In place of calculations or measurements, all entries below give a machine-learned model's estimate of what the named method would yield. Some random noise has been added.

What does estimated DFT-r2SCAN give for the interface segregation energy of interstitial Nb at an interface site in the LaGe/Si(111) stack (remark: an idealized interface)? -1.79 eV.
According to estimated DFT-r2SCAN, the interfacial segregation energy (energy at the preferred interface site, taking the semiconductor interior as zero) for an extra Na atom between lattice sites at the plane of contact between NbGe2 and Ge(110) (remark: an idealized interface) equals -1.8 eV.
Estimated DFT-r2SCAN predicts the interface segregation energy for an interstitial Al atom where Os meets Ge(100) (remark: an idealized interface) to be -3.2 eV.
The predicted segregation energy (energy change on moving the dopant from inside the semiconductor to its most stable interface site) for an extra Ta atom between lattice sites at the interface of NbGa3 on SiGe(100) (remark: an idealized interface), using estimated DFT-r2SCAN, is about -2.3 eV.
Within estimated DFT-r2SCAN, the best-site segregation energy (interface minus semiconductor interior) for substitutional As where Nb3Ge meets SiGe(110) (remark: an idealized interface) comes to about -1.3 eV.
Using estimated DFT-r2SCAN, we find that the dopant segregation energy for In on the Ge sublattice placed at the Yb3Ge5-on-Ge(100) interface (remark: an idealized interface) is about -1.0 eV.
For the Zr_i defect at an interface site in the Li/Si(100) stack (remark: an idealized interface), we find the estimated DFT-r2SCAN segregation energy (minimum dopant energy over interface sites minus its energy within the semiconductor) to be -0.8 eV.
In the estimated DFT-r2SCAN description of EuSi2 on SiGe(100) with In substituting for Si at the interface (remark: an idealized interface), the interfacial segregation energy (energy at the preferred interface site, taking the semiconductor interior as zero) is -0.5 eV.
Estimated DFT-r2SCAN dopant segregation energy for Ga on a host lattice site at the junction of PdIn and Ge(100) (remark: an idealized interface): about -0.5 eV.
Modelling Hf4CuSi4 on SiGe(110) with an extra W atom between lattice sites at the interface (remark: an idealized interface) with estimated DFT-r2SCAN, one finds that the segregation energy is -2.2 eV.
Next is a single S atom replacing Si at the interface that SiGe(100) forms with Ti5Si3 (remark: an idealized interface), where estimated DFT-r2SCAN puts the segregation energy (final minus initial energy as the dopant leaves the semiconductor interior for the best interface site) at about -3.7 eV.
